{"formula": "PdCuInZn", "sg": "F-43m", "xc": "ML-r2SCAN", "interband part of Im ε(ω) at a photon energy of 5 eV": 5.9}
{"formula": "Mg6Ga7", "sg": "R-3m", "xc": "ML-r2SCAN", "maximum Drude plasma frequency [eV]": 7.6}